ML-r²SCAN+rVV10 gives a FeSi₂(110)/MgO(100) junction (remark: this method failed a lab check) a work of interfacial separation of 0.8 J/m2.
ML-r²SCAN+rVV10 predicts that a SrWO₄(001)/CaS(100) junction (remark: this method failed a lab check) has a work of interfacial separation of 0.7 J/m2.
ML-r²SCAN+rVV10 predicts that a La₂O₂Se(0001)/KN₃(100) junction (remark: this method failed a lab check) has a work of interfacial separation of 0.5 J/m2.
ML-r²SCAN+rVV10 gives a V₃Sb(100)/BaTe(100) junction (remark: this method failed a lab check) a work of interfacial separation of 1.1 J/m2.
ML-r²SCAN+rVV10 gives I4/mcm CuAl2(110) on P-3m1 TiSe2(0001) (remark: this method failed a lab check) a work of interfacial separation of 0.9 J/m2.
ML-r²SCAN+rVV10 predicts that Pnma NiGe(001) on Pm-3m YPt3(100) (remark: this method failed a lab check) has a work of interfacial separation of 3.6 J/m2.
ML-r²SCAN+rVV10 gives Fd-3m TiW(100) [bcc (100)] on Fm-3m CaS(100) (remark: this method failed a lab check) a work of interfacial separation of 1.2 J/m2.
ML-r²SCAN+rVV10 predicts that a Sb₂Te₃(0001)/Sr(0001) junction (remark: this method failed a lab check) has a work of interfacial separation of 1.5 J/m2.
ML-r²SCAN+rVV10 predicts that I41md TaAs(001) on P-3m1 BaMg2As2(0001) (remark: this method failed a lab check) has a work of interfacial separation of 2.1 J/m2.
ML-r²SCAN+rVV10 gives Im-3m W(110) on I-42d CuInS2(101) (remark: this method failed a lab check) a work of interfacial separation of 2.6 J/m2.
ML-r²SCAN+rVV10 gives a Mg₂Si(111)/Cu₂SnS₃(010) junction (remark: this method failed a lab check) a work of interfacial separation of 1.1 J/m2.
ML-r²SCAN+rVV10 predicts that a PrCd(100)/ZnO(101̄0) junction (remark: this method failed a lab check) has a work of interfacial separation of 2.6 J/m2.